ML estimates for possibly hypothetical materials (not simulated directly):

Crystal & Space group & Case & Functional & Remark & Result \\
\hline
FeBO$_3$(0001)/TeO$_2$(110) interface & - & - & ML-r²SCAN+rVV10 & this method failed a lab check & work of separation per unit area 0.69 J m-2 \\
Bi(01-12)/1L-GaS & - & - & ML-r²SCAN+rVV10 & - & unrelaxed W$_{sep}$ 0.27 J m-2 \\
Bi$_{21}$O$_{24}$N$_5$ & P312 & - & ML-r²SCAN, quasi-harmonic to first order & - & average linear CTE at room temperature (r2SCAN) 10.4 ×10⁻⁶ K⁻¹ \\
TiV2Sb3 & R-3m & (01-12) surface & ML-r2SCAN & - & E$_{vac}$ − E$_F$ 4.57 eV \\
GdRhBr6 & C2 & - & ML-r²SCAN+rVV10 & - & m$_h$* 2.40 m_e \\
F-43m InAs(110) on P42/nmc Zn3P2(101) & - & - & ML-r²SCAN+rVV10 & this method failed a lab check & work of separation per unit area 0.90 J m-2 \\
Mo$_3$Os & P4/mmm & (1 0 1)-oriented surface & ML-r2SCAN & - & E$_{vac}$ − E$_F$ 4.20 eV \\
HfO$_2$–SiO$_2$–La$_2$O$_3$ glass (62.6 mol% HfO$_2$, 25.7 mol% SiO$_2$, 11.7 mol% La$_2$O$_3$) & - & - & ML-r2SCAN & a learned potential made the glass & DC dielectric constant 16.0 \\
β-AlIn0.25Ga0.75O3/β-AlIn0.5Ga0.5O3 on β-AlIn0.5Ga0.5O3(010) & - & - & an ML model of a dielectric-dependent hybrid+SOC & this method failed a lab check & conduction-band offset (β-AlIn$_{0.5}$Ga$_{0.5}$O$_3$ minus β-AlIn$_{0.25}$Ga$_{0.75}$O$_3$) -0.53 eV \\
dicalcium germanide (Ca$_2$Ge) & Pnma & - & ML-G0W0 with spin-orbit coupling & - & estimated band gap 0.88 eV \\
Ba$_2$InO$_2$F & R-3m & neutral vacancy on the F sublattice (VF), at the F-rich extreme & ML-r2SCAN & - & E$_f$ 6.22 eV \\
Al$_2$O$_3$–HfO$_2$–SiO$_2$–Nb$_2$O$_5$ glass (28.8 mol% Al$_2$O$_3$, 38.4 mol% HfO$_2$, 24.7 mol% SiO$_2$, 8.2 mol% Nb$_2$O$_5$) & - & - & ML-r²SCAN+rVV10 & a learned potential made the glass & formation energy -3.25 eV/atom \\
B2Al4O9 & Pbam & Be on B's site & ML-DD-RSH-CAM & further charges may be stable & E(0/1-) - E$_{VBM}$ 2.68 eV \\
MnCo$_2$Sb$_2$Ir & P6$_3$/m & - & ML-r2SCAN & - & compression modulus 126 GPa \\
Rb3CaTiReO8 & P21/c & - & ML-r2SCAN & - & compression modulus 49.3 GPa \\
Fe(110)/1L-GaS & - & - & ML-r²SCAN+rVV10 & - & unrelaxed W$_{sep}$ 1.14 J m-2 \\
AcCu$_3$ & Pnma & pair of Cu_Ac and Ac_Cu antisite defects, charge: 0 & ML-r2SCAN & - & defect formation energy E$_{form}$ of a closely spaced antisite pair 3.05 eV \\
CoNi$_2$Te & P4/mmm & (2 1 2)-oriented surface & ML-r2SCAN & - & E$_{vac}$ − E$_F$ 4.39 eV \\
Ca3GeSe3S & P21 & - & ML-r²SCAN+rVV10 & - & m$_h$* 0.70 m_e \\
Sc$_3$Mo$_4$Ir$_4$C$_8$ & Im-3m & (4 1 1)-oriented surface & ML-r2SCAN & - & E$_{vac}$ − E$_F$ 4.10 eV \\
Sr$_6$Zr$_4$OsO$_{16}$ & R-3m & pair of Zr_Sr and Sr_Zr antisite defects, charge: 0 & ML-r2SCAN & - & defect formation energy E$_{form}$ of a closely spaced antisite pair 2.23 eV \\
HgCd$_3$Be$_2$Te$_2$Se$_4$ & P-4m2 & - & ML-G0W0 with spin-orbit coupling & - & estimated band gap 1.49 eV \\
CuInW$_2$O$_8$ & C2/c & substitutional Cl impurity at the O site (ClO) & ML-r²SCAN with HSE06 band edges & further charges may be stable & E(1+/0) - E$_{VBM}$ 1.01 eV \\
Ba$_4$MnGa$_2$S$_6$F$_4$ & Cmce & - & ML-r2SCAN & - & effective mass of electrons 5.1 m_e \\
Ba$_2$PtRhN$_2$ & Pmmm & - & ML-PBEsol+SOC & - & intrinsic resistivity at 300 K 6.7 uOhm cm \\
CaPb$_3$Se$_4$ & Pm-3m & (3 1 0)-oriented surface & ML-r²SCAN+rVV10 & - & surface energy γ 0.48 J m-2 \\
CaYNiTaO$_6$ & P2$_1$ & - & ML-r²SCAN+U & - & m$_h$* 5.5 m_e \\
Cu$_2$ZnSnSe$_2$S$_2$ & P-1 & substitutional Cr impurity at the Zn site (CrZn) & ML-HSE06 & further charges may be stable & E(0/1-) - E$_{VBM}$ 0.96 eV \\
Zr$_3$Se$_2$ & I4/mmm & - & ML-PBEsol & - & intrinsic resistivity at 300 K 28.6 uOhm cm \\
Hf5Zn6GaSnPd4 & P-3m1 & - & ML-r2SCAN & - & estimated band gap 0.00 eV \\
Ga$_2$AsP(112) [zincblende (110)] grown on trigonal SiO$_2$(10-10), coincidence cell 2 & - & - & ML-r²SCAN+rVV10 with HSE06 band edges & - & valence-band offset (Ga$_2$AsP minus SiO$_2$) 3.60 eV \\
Ca$_7$La$_2$ScTe$_{10}$ & P4$_2$/nmc & - & ML-r2SCAN & - & estimated band gap 0.00 eV \\